A fitted model's guesses for real and hypothetical materials

Calculations on NaSbSO6 (space group P-31c, trigonal) with ML-r2SCAN shifted to the HSE06 gap yield an E_onset (direct absorption, α = 10/μm) of 6.1 eV.
With ML-r2SCAN shifted to the HSE06 gap, we obtain for TlBiRu2Se7 (space group Pmc21, orthorhombic) an E_onset (direct absorption, α = 10/μm) of 1.5 eV.